CdRh2Au2 in R3m by ML-r²SCAN => ε″ (interband, 1.5 eV) 30
film of Pb(111) on MoSi2(110) by ML-r²SCAN+rVV10 => interfacial separation 2.6 Å